Machine-learning estimates, not calculations

When interstitial Cl with an interstitial Ni atom as its nearest neighbour in rutile SnO2 is calculated with surrogate HSE06, the binding energy (positive if they attract) (Cl_i(+1) + Ni_i(+2) → Cl_i–Ni_i(+3)) is -0.41 eV.
When substitutional Ni on the Mg site and an interstitial H atom side by side in rock-salt MgO is calculated with surrogate HSE06, the energy lowering upon pairing, Ni_Mg(0) + H_i(+1) → Ni_Mg–H_i(+1) is 0.58 eV.
When substitutional Ta on the Zn site immediately neighbouring the Be interstitial in sphalerite ZnTe is calculated with ML-estimated HSE06, the binding energy of the complex formed via Ta_Zn(0) + Be_i(+2) → Ta_Zn–Be_i(+2) is 0.33 eV.
When a vacancy left by a missing W atom next to Ti at a site normally held by W in 2H-WS2 [P63/mmc] is calculated with ML-estimated HSE06, the defect-pair binding energy for Ti_W(-1) + v_W(0) → Ti_W–v_W(-1) is 0.91 eV.
When oxygen in place of one nitrogen atom paired with a lithium interstitial in wurtzite AlN [P63mc] is calculated with ML-estimated HSE06, the energy released by the reaction O_N(-1) + Li_i(+1) → O_N–Li_i(0) is 1.38 eV.
When Mo on Ca's site next to S on F's site in CaF2 [Fm-3m] is calculated with estimated HSE06, the binding energy for all-neutral constituents is 3.44 eV.
We ran ML-HSE06 on Be on Si's site next to Mn on Si's site in beta-Si3N4 [P63/m] and found that its pair binding energy (Be_Si(-2) + Mn_Si(-1) → Be_Si–Mn_Si(-3)) is -0.88 eV.
We ran estimated HSE06 on a complex of a lithium atom occupying a zinc site and tungsten substituting for gallium in InGaZnO4 [P2/m] (an ordered alloy) and found that its binding energy (positive if they attract) (Li_Zn(-1) + W_Ga(+2) → Li_Zn–W_Ga(+1)) is 0.83 eV.
When P substituting for O beside Nb substituting for Zr in monoclinic ZrO2 is calculated with surrogate HSE06 (remark: shallow levels aren't counted), the ε(+4/0) above the valence band maximum is 2.28 eV.
We ran surrogate r2SCAN on interstitial Be atoms, q = 0 in zinc-blende ZnS and found that its migration enthalpy is 0.91 eV.
When the Fe interstitial immediately neighbouring the B_Ga substitutional defect in β-Ga2O3 is calculated with ML-HSE06, the energy released by the reaction B_Ga(0) + Fe_i(+1) → B_Ga–Fe_i(+1) is 0.6 eV.
When a nearest-neighbor pair of P on the In site and Ge in place of one In atom in ZB InP is calculated with ML-HSE06 (remark: shallow levels aren't counted), the +2/+1 level relative to the VBM is 0.7 eV.
We ran ML-estimated r2SCAN on the Ca_C-V_C pair, q = +2 in 4H-SiC and found that its migration barrier is 5.02 eV.
We ran estimated HSE06 on one B atom in place of a host Ti atom with Cu occupying one Ti site as its nearest neighbour in rutile TiO2 (remark: shallow levels aren't counted) and found that its transition level above valence band (-3/-4) is 1.92 eV.
When diffusing Re interstitials with charge -1 in BAs (zinc-blende) is calculated with surrogate HSE06, the activation energy for migration is 2.07 eV.
We ran surrogate HSE06 on the As_Hf-Sn_Hf pair in hafnon, HfSiO4 and found that its fixed-charge binding energy (q = +1) is 0.07 eV.